Predictions of a model fitted to DFT for possibly hypothetical materials (not simulated directly):

Q: What does ML-DFT-r2SCAN give for the Hf$_{3}$Pt–ZrO$_{2}$ interface (remark: a learned potential made the glass)?
A: The ideal work of separation with unrelaxed surfaces is 4.26 J m⁻².